Surrogate-model predictions

[ML-r2SCAN+rVV10] Fm-3m Pb(111) on Fm-3m Rb2TeCl6(100) (remark: this method failed a lab check: work of separation): work of separation = 0.19 J/m²